Al2O3–SiO2–La2O3 glass (32.1 mol% Al2O3, 50.7 mol% SiO2, 17.2 mol% La2O3) / an ML model of a learned potential / specific mass: 3.59 g cm⁻³
amorphous Si61Mg27Al12 oxide / an ML model of a learned potential / specific mass: 2.45 g cm⁻³
SiO2–Ta2O5–TiO2 glass (65.2 mol% SiO2, 12.4 mol% Ta2O5, 22.5 mol% TiO2) / an ML model of a learned potential / specific mass: 3.49 g cm⁻³
Si0.52Y0.42Al0.06O1.26N0.33 glass / an ML model of a learned potential / specific mass: 3.83 g cm⁻³
Al2O3–SiO2–Ta2O5 glass (41.5 mol% Al2O3, 51.9 mol% SiO2, 6.7 mol% Ta2O5) / an ML model of a learned potential / specific mass: 3.12 g cm⁻³
Al2O3–SiO2–Sc2O3 glass (45.1 mol% Al2O3, 49.6 mol% SiO2, 5.3 mol% Sc2O3) / an ML model of a learned potential / specific mass: 2.70 g cm⁻³
Al2O3–SiO2–Ta2O5–Sc2O3 glass (22.7 mol% Al2O3, 43.8 mol% SiO2, 18.8 mol% Ta2O5, 14.8 mol% Sc2O3) / an ML model of a learned potential / specific mass: 4.15 g cm⁻³
SiO2–Ta2O5–La2O3 glass (71 mol% SiO2, 20 mol% Ta2O5, 9 mol% La2O3) / an ML model of a learned potential / specific mass: 4.41 g cm⁻³
amorphous As86Mg14 oxide / an ML model of a learned potential / specific mass: 3.48 g cm⁻³
La0.61Si0.23Al0.16O0.96N0.43 glass / an ML model of a learned potential / specific mass: 5.23 g cm⁻³
amorphous Si52Al45Ti3 oxide / an ML model of a learned potential / specific mass: 2.44 g cm⁻³
Se58Te17Ge14As11 glass / an ML model of a learned potential / specific mass: 4.38 g cm⁻³
Si0.8La0.2O1.03N0.58 glass / an ML model of a learned potential / specific mass: 3.54 g cm⁻³
Se46As21Ga19Ge14 glass / an ML model of a learned potential / specific mass: 4.61 g cm⁻³
amorphous Si80Ta20 oxynitride with 11% N / an ML model of a learned potential / specific mass: 3.32 g cm⁻³
Si0.88Ti0.07Sc0.05O1.64N0.22 glass / an ML model of a learned potential / specific mass: 2.40 g cm⁻³
S78Te18Si4 glass / an ML model of a learned potential / specific mass: 2.83 g cm⁻³
La0.52Al0.25Si0.23O1.17N0.29 glass / an ML model of a learned potential / specific mass: 4.92 g cm⁻³
SiO2–Al2O3–La2O3 glass (59.2 mol% SiO2, 26.8 mol% Al2O3, 14.1 mol% La2O3) / an ML model of a learned potential / specific mass: 3.38 g cm⁻³
Sb35Si25Te21Se19 glass / an ML model of a learned potential / specific mass: 4.80 g cm⁻³
Al2O3–SiO2–TiO2 glass (51.5 mol% Al2O3, 43.9 mol% SiO2, 4.5 mol% TiO2) / an ML model of a learned potential / specific mass: 2.69 g cm⁻³
Ge46S46Si8 glass / an ML model of a learned potential / specific mass: 3.32 g cm⁻³
amorphous Ge17O83 / an ML model of a learned potential / specific mass: 3.22 g cm⁻³
Te65As25Se10 glass / an ML model of a learned potential / specific mass: 5.42 g cm⁻³